Estimates, from a fitted model

For each compound: ML-estimated C33 [GPa]; ML-estimated melting temperature [K]; ML-estimated Youngs modulus [GPa]; ML-estimated atomic volume [Å³]
YCuO3 | 297 1744 160 12.4
AgTe2 | 73 797 42.8 27
BiSn2I2F5 | 31.2 610 26.0 24
LuCu2Ge2 | 186 1426 132 16.3
P2GeMo5 | 383 2001 298 14.4
LiKSeO4 | 56 902 38.3 15.5
Ca0.0448Sr0.0112Hf0.056Al0.888N (space group P63mc) | 317 2319 261 11.0
scheelite lithium gadolinium fluoride | 152 1148 86 12.3
AlCoCe | 120 1264 90 18.8
BeN (beryllium mononitride) | 420 1694 378 7.1
BaAu2Br8 | 23.6 539 14.3 33
Mg0.97Mn0.03O2H2 | 48.9 1000 87 8.2
Mg2Fe | 117 1050 81 18.0
Cu3Sb2 | 140 936 94 17.6
YbB2ClO4 | 124 1532 122 12.4
Mg0.0396Zn0.0044Hf0.044Al0.912N | 339 2413 279 10.8
FeCd3H7O8 | 98 825 65 9.5
Ga0.87Sc0.13N | 316 2120 237 11.8
Y4Pd | 76 1300 53 29
SnB2Mo5 | 369 2214 317 13.4
NiRbI3 (space group P63/mmc) | 35.6 879 18.3 35
Sc2Te | 134 2089 98 23
TeO | 89 919 58 18.9
ZnNa2F4 (space group R-3) | 85 985 55 12.7
SnBrF | 25.5 524 24.3 24
Pt2Mg15K4N14 | 173 1499 136 13.9
Au2Mo2S3O15 | 67 687 42.2 14.0
AlO (aluminum monoxide) | 228 1923 171 12.2
Fe2V | 308 1734 237 12.0
Si5Ti2 | 377 1714 273 14.1
SrBaHf2N4 | 182 2114 148 16.5